Output of a DFT surrogate for materials that may not exist.

ThSiSnGeO8 [C2/c], O vacancy
functional: ML-hybrid DFT (HSE06)
remark: further charges may be stable
transition level ε(0/−) measured from the VBM: 4.82 eV

SbSe2 [P321], N at the Se position (NSe), optimal growth conditions for forming the defect
functional: ML-r2SCAN+rVV10 with HSE06 band edges
remark: further charges may be stable
defect formation energy E^f for a mid-gap Fermi level: 3.03 eV

CaYO2F [R3m], missing O atom (VO)
functional: ML-hybrid DFT (HSE06)
remark: further charges may be stable
transition level ε(+/0) measured from the VBM: 4.37 eV

FeClF2 [R-3c]
functional: ML-DFT (r2SCAN)
m_h*: 2.59 m₀